At the ML-r2SCAN+rVV10 shifted to the HSE06 gap level, V6H11BrO2 (space group P21/c) shows a refractive index at long wavelengths of 2.8.